Machine-learning estimates, not calculations

We ran surrogate r2SCAN+rVV10 on the Pt2Si(112) [I4/mmm]/ZrMo2O8(001) [C2/c] interface (remark: this method failed a lab check: work of separation) and found that its work of interfacial separation is 0.77 J m-2.
We ran surrogate r2SCAN+rVV10 on Re(0001) on N-terminated Ti3AlN(001) (antiperovskite type) (remark: this method has passed no lab check, and failed one on pairs that react) and found that its work of separation (WoS) is 4.1 J m-2.
We ran surrogate r2SCAN+rVV10 on P6/mmm HfB2(10-11) on Cmcm V2B3(010) and found that its work of interfacial separation is 4.61 J m-2.
We ran surrogate r2SCAN+rVV10 on the PtSb(10-10) [P6_3/mmc]/SrBi2Ta2O9(100) [Cmc2_1] interface (remark: this method failed a lab check: work of separation) and found that its work of interfacial separation is 0.44 J m-2.
When the Ca(110) [Fm-3m]/Ni3Sn4(100) [C2/m] interface is calculated with surrogate r2SCAN+rVV10, the work of interfacial separation is 2.18 J m-2.
When the TlBiS2(10-14) [R-3m]/GeTe(110) [Fm-3m] interface is calculated with surrogate r2SCAN+rVV10, the work of interfacial separation is 0.49 J m-2.
When P6322 Ni3N(0001) on R32 Ni3S2(10-11) is calculated with surrogate r2SCAN+rVV10, the work of interfacial separation is 2.83 J m-2.
We ran surrogate r2SCAN+rVV10 on P-62m Pt2Ge(11-21) on P63/mmc MoSe2(0001) (remark: this method failed a lab check: work of separation) and found that its work of interfacial separation is 0.64 J m-2.
We ran surrogate r2SCAN+rVV10 on the Ti3AlC2(0001) [P6_3/mmc]/YAg(111) [Pm-3m] interface and found that its work of interfacial separation is 3.03 J m-2.
When Zr(0001) on Sr-terminated SrHfO3(101) (orthorhombic perovskite type) is calculated with surrogate r2SCAN+rVV10 (remark: this method failed a lab check: a work of adhesion's change between two substrates), the work of separation (WoS) is 1.58 J m-2.
When Pm-3m LiTl(111) on Pm-3m YZn(110) is calculated with surrogate r2SCAN+rVV10, the work of interfacial separation is 1.64 J m-2.
We ran surrogate r2SCAN+rVV10 on Ag(001) on TiO2(001) (brookite structure) (remark: this method failed a lab check: a work of adhesion's change between two substrates) and found that its work of separation (WoS) is 0.73 J m-2.